Q: What does ML-DFT-r2SCAN give for the (110) facet of CuSrZn₂O₄ (Pmn2₁)?
A: The VBM depth below vacuum is 4.19 eV.

Task: estimate the ML-r2SCAN+D4 result for the (10-14) surface of Pb3CdSe4 (R-3m).
Answer: VBM depth below vacuum 4.60 eV

Task: estimate the ML-DFT-r2SCAN result for the (0001) surface of Li13CuZr7N14 (P3).
Answer: VBM depth below vacuum 2.29 eV

Task: estimate the ML-DFT-r2SCAN result for the (110) facet of PdS (P4₂/mbc).
Answer: VBM depth below vacuum 5.88 eV